Approximate values: calculated results with some random noise added.

Approximate HSE06 predicts the energy barrier for migration along [0 0 1] for Moᵢ migration in rutile germanium(IV) oxide (#136, charge state +2, unpaired electrons: 2) to be about 1.71 eV.
Within the approximate r2SCAN approximation, the ΔE_m for 3D migration for Hfᵢ migration in zinc-blende boron monoarsenide (#216, charge state 0) takes the value about 2.10 eV.
Going by approximate r2SCAN, the ΔE_m for 3D migration for Pᵢ migration in 3C-carborundum (#216, charge state +1, unpaired electrons: 2) (remark: If the spin changes on the way, to 0 unpaired electrons, the barrier in HSE06 could be as low as 2.20 eV) should be 1.8 eV.
At the approximate r2SCAN level, the ΔE_m for 3D migration for Snᵢ migration in zinc-blende boron monoarsenide (#216, charge state +2) (remark: r2SCAN's barrier changed by +1.13 eV from the smaller supercell to the larger, so it may not be converged in the cell's size; In r2SCAN the search met a form with two or more host atoms on other elements' sites, 2.9 eV under the path's top) is 3.04 eV.
This section concerns V_Al-mediated La_Al diffusion in aluminium nitride (charge state -3), whose barrier to migration along the (0 0 1) plane in approximate r2SCAN is about 2.99 eV.
